Estimates, from a fitted model

Columns: ML-estimated band gap E_g [eV]; ML-estimated Debye characteristic temperature [K]; ML-estimated thermal conductivity [W m⁻¹ K⁻¹]
Eu$_2$SiGe$_2$S$_6$O: 2.33, 264, 1.36
MnMgBi$_2$S$_6$: 1.04, 236, 0.95
ZnAs$_{0.01}$Sb$_{0.99}$: 0.56, 247, 3.18
Sr$_{0.05}$Eu$_{0.95}$Se: 2.15, 226, 2.51
Pb$_{0.9}$Sr$_{0.1}$S: 0.91, 201, 0.95
CaMo$_{0.9}$W$_{0.1}$O$_4$: 4.37, 391, 3.42
Ge$_{0.94}$Sb$_{0.06}$Te: 0.69, 212, 1.47
Sr$_2$MgS$_3$: 4.11, 343, 3.15
CsPbBr$_{1.67}$Cl$_{1.33}$: 2.55, 131, 0.349
Tl2MoBr6: 1.61, 119, 0.63
Fe(ClCO)$_2$: 3.13, 229, 2.85
LiNi2GaO4: 3.65, 608, 9.4
Li2CdGeSe4: 2.20, 227, 2.06
Ag0.65Bi0.1395Au0.3105Br2: 1.35, 117, 0.294
Pr0.01Ca0.99MnO3: 1.48, 632, 3.27
Sr$_{0.95}$Zn$_{0.05}$B$_2$S$_4$: 3.70, 312, 2.19
RbCeAsS4: 2.11, 198, 0.89
Co(CN)$_2$: 3.38, 330, 7.1
Eu2PCl: 1.11, 228, 2.11
SbI: 0.94, 125, 0.92
LiNb$_3$(LaO$_3$)$_4$: 1.27, 421, 1.97
CsSn$_{0.18}$Ge$_{0.82}$Br$_3$: 2.35, 140, 0.405
RbBiTe2 (Fm-3m): 0.55, 156, 0.65
Al$_3$Tl$_8$GeSb$_3$S$_{15}$: 2.10, 158, 0.440
NaZn$_2$AlS$_4$: 3.87, 320, 2.47
CsNa$_2$P: 1.03, 194, 1.02
Li$_{5.4}$Cs$_{0.6}$PS$_5$F: 3.76, 320, 1.14
In$_{0.26}$Ga$_{1.74}$HgSe$_4$: 1.88, 201, 1.12
AuSnO$_3$: 2.08, 326, 6.8
Na$_2$SrP$_4$Se$_{12}$ (P4/nbm): 2.23, 174, 0.88
Tb$_2$Sn$_3$P$_4$S$_{16}$: 2.27, 235, 0.91
CaAuCl$_3$: 3.72, 151, 0.77